Properties predicted by machine learning for known or invented materials:

ML-r2SCAN with HSE06's shift run on amorphous Nb76La24 oxide (remark: a learned potential made the glass; this method failed a lab check) finished: predicted Tauc band gap = 4.34 eV
ML-r2SCAN with HSE06's shift run on amorphous Ta70Ba30 oxynitride with 50% N (remark: a learned potential made the glass; this method failed a lab check) finished: predicted Tauc band gap = 3.27 eV
ML-r2SCAN with HSE06's shift run on amorphous Te49Nb43Al8 oxide (remark: a learned potential made the glass; this method failed a lab check) finished: predicted Tauc band gap = 3.74 eV
ML-r2SCAN with HSE06's shift run on a-Bi0.8Pb0.2O1.4 (remark: a learned potential made the glass; this method failed a lab check) finished: predicted Tauc band gap = 2.87 eV